# Neural-network predictions (not simulated directly)

[ML-r2SCAN] MgSnGe2O6 (C2/c, #15): phonon free energy F_ph(50 K) = 68.9 meV per atom
[ML-r2SCAN] Ni7GaP2 (I4/mmm, #139): C66 = 95.1 GPa
[ML-r2SCAN] GdBi2O4F (P4/mmm, #123), at 300 K: phonon frequency at which cumulative κ_lat reaches 90% of the total = 286 cm^-1
[ML-r2SCAN+U] Ca2CoZrO6 (P21/c, #14): energy of the next same-spin conduction band above the lowest conduction band = 0.01 eV
[ML-r2SCAN] Y2Pd4OSb3 (P-4m2, #115): product of resistivity and mean free path = 21.8 ×10⁻¹⁶ Ω m²
[ML-r2SCAN] Sc3Sn6Ge9N23 (I4/m): C66 = 98.9 GPa
[ML-r2SCAN] Ca8Al7Ru8O45 (P-1): cell volume per atom = 11.6 Å³/atom
[ML-r2SCAN] Ba5Bi4 (Pmc21, #26): cell volume per atom = 43.6 Å³/atom